{"formula": "amorphous Al35Te35Se30", "xc": "ML-r²SCAN with HSE06's shift", "remark": "a learned potential made the glass; this method failed a lab check", "estimated optical gap E_opt from Tauc extrapolation [eV]": 1.64}
{"formula": "amorphous Si51B42Hf7 oxynitride with 17% N", "xc": "ML-r²SCAN with HSE06's shift", "remark": "a learned potential made the glass; this method failed a lab check", "estimated optical gap E_opt from Tauc extrapolation [eV]": 5.40}
{"formula": "amorphous Si15Te79Se6", "xc": "ML-r²SCAN with HSE06's shift", "remark": "a learned potential made the glass; this method failed a lab check", "estimated optical gap E_opt from Tauc extrapolation [eV]": 0.73}
{"formula": "amorphous Ge12P14Sn43S31", "xc": "ML-r²SCAN with HSE06's shift", "remark": "a learned potential made the glass; this method failed a lab check", "estimated optical gap E_opt from Tauc extrapolation [eV]": 0.39}
{"formula": "amorphous B77Te17Si6 oxide", "xc": "ML-r²SCAN with HSE06's shift", "remark": "a learned potential made the glass; this method failed a lab check", "estimated optical gap E_opt from Tauc extrapolation [eV]": 4.58}
{"formula": "amorphous Hf46Zr22Al19La13 oxide", "xc": "ML-r²SCAN with HSE06's shift", "remark": "a learned potential made the glass; this method failed a lab check", "estimated optical gap E_opt from Tauc extrapolation [eV]": 5.42}
{"formula": "amorphous In87Ni10Nb3 oxide", "xc": "ML-r²SCAN with HSE06's shift", "remark": "a learned potential made the glass; this method failed a lab check", "estimated optical gap E_opt from Tauc extrapolation [eV]": 2.17}
{"formula": "a-As₂₆P₃₃S₄₁", "xc": "ML-r²SCAN with HSE06's shift", "remark": "a learned potential made the glass; this method failed a lab check", "estimated optical gap E_opt from Tauc extrapolation [eV]": 1.78}
{"formula": "amorphous Ba71Al29 oxynitride with 11% N", "xc": "ML-r²SCAN with HSE06's shift", "remark": "a learned potential made the glass; this method failed a lab check", "estimated optical gap E_opt from Tauc extrapolation [eV]": 3.22}
{"formula": "a-Nb₀.₆₇Ti₀.₂Hf₀.₁₃O₂.₃₃₅", "xc": "ML-r²SCAN with HSE06's shift", "remark": "a learned potential made the glass; this method failed a lab check", "estimated optical gap E_opt from Tauc extrapolation [eV]": 4.16}
{"formula": "a-Si₀.₅₉La₀.₃₂B₀.₀₉OxNy (N/(N+O) = 0.49)", "xc": "ML-r²SCAN with HSE06's shift", "remark": "a learned potential made the glass; this method failed a lab check", "estimated optical gap E_opt from Tauc extrapolation [eV]": 4.36}
{"formula": "a-In₁₁Se₃₁Te₅₈", "xc": "ML-r²SCAN with HSE06's shift", "remark": "a learned potential made the glass; this method failed a lab check", "estimated optical gap E_opt from Tauc extrapolation [eV]": 0.67}
{"formula": "a-B₀.₈₃La₀.₁₇OxNy (N/(N+O) = 0.24)", "xc": "ML-r²SCAN with HSE06's shift", "remark": "a learned potential made the glass; this method failed a lab check", "estimated optical gap E_opt from Tauc extrapolation [eV]": 5.21}
{"formula": "a-Si₀.₉₃Nb₀.₀₇OxNy (N/(N+O) = 0.18)", "xc": "ML-r²SCAN with HSE06's shift", "remark": "a learned potential made the glass; this method failed a lab check", "estimated optical gap E_opt from Tauc extrapolation [eV]": 4.19}
{"formula": "a-Mg₀.₄₉Ti₀.₂₉Ca₀.₂₂O₁.₂₉", "xc": "ML-r²SCAN with HSE06's shift", "remark": "a learned potential made the glass; this method failed a lab check", "estimated optical gap E_opt from Tauc extrapolation [eV]": 4.65}
{"formula": "a-Si₀.₅₉Hf₀.₄₁OxNy (N/(N+O) = 0.2)", "xc": "ML-r²SCAN with HSE06's shift", "remark": "a learned potential made the glass; this method failed a lab check", "estimated optical gap E_opt from Tauc extrapolation [eV]": 4.67}
{"formula": "amorphous Ga61Al22W13Zn4 oxide", "xc": "ML-r²SCAN with HSE06's shift", "remark": "a learned potential made the glass; this method failed a lab check", "estimated optical gap E_opt from Tauc extrapolation [eV]": 4.24}
{"formula": "a-Si₀.₉₆Ba₀.₀₄OxNy (N/(N+O) = 0.34)", "xc": "ML-r²SCAN with HSE06's shift", "remark": "a learned potential made the glass; this method failed a lab check", "estimated optical gap E_opt from Tauc extrapolation [eV]": 5.32}
{"formula": "a-Sn₀.₆₇Al₀.₂₇In₀.₀₆O₁.₈₃₅", "xc": "ML-r²SCAN with HSE06's shift", "remark": "a learned potential made the glass; this method failed a lab check", "estimated optical gap E_opt from Tauc extrapolation [eV]": 2.63}
{"formula": "amorphous Hf52Se42Si6 oxide", "xc": "ML-r²SCAN with HSE06's shift", "remark": "a learned potential made the glass; this method failed a lab check", "estimated optical gap E_opt from Tauc extrapolation [eV]": 4.78}
{"formula": "amorphous Al40Si31Bi15Ta14 oxide", "xc": "ML-r²SCAN with HSE06's shift", "remark": "a learned potential made the glass; this method failed a lab check", "estimated optical gap E_opt from Tauc extrapolation [eV]": 4.71}
{"formula": "a-Se₃₁Te₄₉Ti₂₀", "xc": "ML-r²SCAN with HSE06's shift", "remark": "a learned potential made the glass; this method failed a lab check", "estimated optical gap E_opt from Tauc extrapolation [eV]": 0.92}
{"formula": "a-As₁₁Bi₄₉Se₄₀", "xc": "ML-r²SCAN with HSE06's shift", "remark": "a learned potential made the glass; this method failed a lab check", "estimated optical gap E_opt from Tauc extrapolation [eV]": 0.92}
{"formula": "a-Si₀.₅₈Zn₀.₄₂OxNy (N/(N+O) = 0.59)", "xc": "ML-r²SCAN with HSE06's shift", "remark": "a learned potential made the glass; this method failed a lab check", "estimated optical gap E_opt from Tauc extrapolation [eV]": 3.67}
{"formula": "a-Zn₀.₇₅Si₀.₂₅OxNy (N/(N+O) = 0.08)", "xc": "ML-r²SCAN with HSE06's shift", "remark": "a learned potential made the glass; this method failed a lab check", "estimated optical gap E_opt from Tauc extrapolation [eV]": 3.03}
{"formula": "amorphous Ni61Y39 oxide", "xc": "ML-r²SCAN with HSE06's shift", "remark": "a learned potential made the glass; this method failed a lab check", "estimated optical gap E_opt from Tauc extrapolation [eV]": 4.12}
{"formula": "a-B₀.₇₁Sc₀.₂Al₀.₀₉O₁.₅", "xc": "ML-r²SCAN with HSE06's shift", "remark": "a learned potential made the glass; this method failed a lab check", "estimated optical gap E_opt from Tauc extrapolation [eV]": 6.40}
{"formula": "amorphous B62N38 oxide", "xc": "ML-r²SCAN with HSE06's shift", "remark": "a learned potential made the glass; this method failed a lab check", "estimated optical gap E_opt from Tauc extrapolation [eV]": 4.80}
{"formula": "a-Hf₀.₇₈Si₀.₂₂O₂", "xc": "ML-r²SCAN with HSE06's shift", "remark": "a learned potential made the glass; this method failed a lab check", "estimated optical gap E_opt from Tauc extrapolation [eV]": 5.67}
{"formula": "amorphous Ni58Ba20Na11Ti11 oxide", "xc": "ML-r²SCAN with HSE06's shift", "remark": "a learned potential made the glass; this method failed a lab check", "estimated optical gap E_opt from Tauc extrapolation [eV]": 3.89}
{"formula": "a-Ti₀.₈₉Zr₀.₁₁O₂", "xc": "ML-r²SCAN with HSE06's shift", "remark": "a learned potential made the glass; this method failed a lab check", "estimated optical gap E_opt from Tauc extrapolation [eV]": 4.02}
{"formula": "a-AlOxNy (N/(N+O) = 0.48)", "xc": "ML-r²SCAN with HSE06's shift", "remark": "a learned potential made the glass; this method failed a lab check", "estimated optical gap E_opt from Tauc extrapolation [eV]": 4.15}